crystal  symmetry  case  theory  remark  formation energy with Fermi level in mid gap [eV]
MgTiO₃  P2₁/m, No. 11  substitutional vanadium on the titanium site, in the growth limit that most favours this defect  ML-r2SCAN+rVV10 with HSE06 band edges  further charges may be stable  -0.1
GaP  P6₃mc, No. 186  point defect S(P), in the growth limit that most favours this defect  ML-r2SCAN with HSE06 band edges  further charges may be stable  0.5